# Machine-learning estimates

With ML-r2SCAN+rVV10 with HSE06 band edges, we obtain for the CaMg2Sb2(0001)/Ca4As2O(101) heterojunction a valence offset (film less substrate) of 0.60 eV.